Surrogate-model predictions for known or invented materials (not calculations):

ordered Ta2W0.5Mo0.5 [#123] / ML-r²SCAN / room-temperature resistivity: 10.4 μΩ·cm
Al7ReNiW [Fm-3m] / ML-PBEsol / room-temperature resistivity: 56 μΩ·cm
copper tantalum oxide (Cu2TaO3) [#3] / ML-r²SCAN / room-temperature resistivity: 40.1 μΩ·cm
Mg-Zn-Ga compound MgZnGa3 [#11] / ML-r²SCAN / room-temperature resistivity: 16.7 μΩ·cm
barium lithium lanthanum nitride (BaLi3La2N3) [#129] / ML-PBEsol with spin–orbit coupling / room-temperature resistivity: 47 μΩ·cm
Y2CoAl8 [P4/mmm] / ML-r²SCAN / room-temperature resistivity: 14.4 μΩ·cm
yttrium nickel telluride (Y6NiTe5) [#12] / ML-PBEsol with spin–orbit coupling / room-temperature resistivity: 94 μΩ·cm
LaPr2Zn3Ga7Co3 [#123] / ML-r²SCAN / room-temperature resistivity: 44.7 μΩ·cm
zirconium vanadium chromium arsenide (Zr12VCr3As17) [#166] / ML-r²SCAN / room-temperature resistivity: 80 μΩ·cm
titanium germanide (TiGe) [#63] / ML-PBEsol with spin–orbit coupling / room-temperature resistivity: 34.0 μΩ·cm
Tb-Ni-Al compound Tb2Ni2Al [#71] / ML-r²SCAN / room-temperature resistivity: 30.3 μΩ·cm
magnesium copper antimonide (MgCuSb2) [#11] / ML-r²SCAN / room-temperature resistivity: 30.2 μΩ·cm